# Estimates from a network trained on simulations for materials that may not exist

## Bi3Pt2 (space group P2_1/m, No. 11)
ML-r2SCAN results
bulk modulus B_0: 79 GPa